ML-r2SCAN+rVV10 predicts that RbBr (Cmcm) has an effective mass of holes of 2.45 mₑ.
ML-r2SCAN+U predicts that NiPdF₅ (P1̄) has an effective mass of holes of 3.15 mₑ.
ML-r2SCAN predicts that Y₁₂GeSi₄S₂₈ (P1) has an effective mass of holes of 4.7 mₑ.
ML-r2SCAN gives ZnAlON (R32) an effective mass of holes of 1.64 mₑ.
ML-r2SCAN predicts that Lu₃Bi₅O₁₂ (I4̄3m) has an effective mass of holes of 5.8 mₑ.
ML-r2SCAN+rVV10 predicts that antifluorite (NH₄)₂ReBr₆ has an effective mass of holes of 2.72 mₑ.
ML-r2SCAN gives Cu2Ga2O3S (P-1) an effective mass of holes of 2.87 mₑ.
ML-r2SCAN+rVV10 predicts that FrZrN₂ (C2/c) has an effective mass of holes of 1.63 mₑ.
ML-r2SCAN gives La(HCO₂)₃ (lanthanum formate) (R3m) an effective mass of holes of 2.53 mₑ.
ML-r2SCAN+U predicts that Cu₂GaCrO₄ (P3̄m1) has an effective mass of holes of 3.6 mₑ.
ML-r2SCAN+rVV10 predicts that CrSn₂O₄(PO₄)₂ (P2₁/c) has an effective mass of holes of 7.7 mₑ.
ML-r2SCAN+rVV10 predicts that C₁₆H₁₄AlO₈ (C2/c) has an effective mass of holes of 9.9 mₑ.
ML-r2SCAN gives K₂Al₂Sb₂O₇ (P3̄m1) an effective mass of holes of 4.3 mₑ.
ML-r2SCAN gives YBiCu₂O₂Te₂ (P4mm) an effective mass of holes of 0.58 mₑ.
ML-r2SCAN predicts that Pb₁₅TiO₁₇ (R3̄) has an effective mass of holes of 2.12 mₑ.
ML-r2SCAN gives RaZnPH (P3m1) an effective mass of holes of 0.68 mₑ.
ML-r2SCAN predicts that Li2SrPaSe4 (I-4m2) has an effective mass of holes of 9.8 mₑ.
ML-r2SCAN+rVV10 predicts that MnW2Se2S4 (Pc) has an effective mass of holes of 1.25 mₑ.
ML-r2SCAN predicts that Cs₂RaPa₂O₇ (R3̄m) has an effective mass of holes of 1.91 mₑ.
ML-r2SCAN gives DyAgOTe (P4/nmm) an effective mass of holes of 0.49 mₑ.
ML-r2SCAN+rVV10 gives Rb3Cd4Cl8 (C2/m) an effective mass of holes of 2.88 mₑ.
ML-r2SCAN+rVV10 predicts that BeS2 (P-1) has an effective mass of holes of 0.92 mₑ.
ML-r2SCAN gives NaSrInF₆ (P312) an effective mass of holes of 18.8 mₑ.
ML-r2SCAN gives double perovskite Sr₂TmSbO₆ an effective mass of holes of 4.2 mₑ.
ML-r2SCAN+rVV10 gives KMg4Te4I (P213) an effective mass of holes of 2.12 mₑ.
ML-r2SCAN+rVV10 predicts that Sr₄Sn₂Se₉ (Pbam) has an effective mass of holes of 1.96 mₑ.
ML-r2SCAN gives SnAlSi5O2N7 (P1) an effective mass of holes of 2.19 mₑ.
ML-r2SCAN predicts that Be₂NiH₄ (C2/c) has an effective mass of holes of 0.99 mₑ.
ML-r2SCAN gives PrCuSe2 (P21/c) an effective mass of holes of 0.56 mₑ.
ML-r2SCAN+rVV10 predicts that Cs₃ScBr₆ (R3̄c) has an effective mass of holes of 5.2 mₑ.
ML-r2SCAN predicts that NaMg₇Zr₄ScS₁₇ (P4₁22) has an effective mass of holes of 2.05 mₑ.
ML-r2SCAN+rVV10 predicts that RbMg₄SbP₂ (R3̄m) has an effective mass of holes of 0.70 mₑ.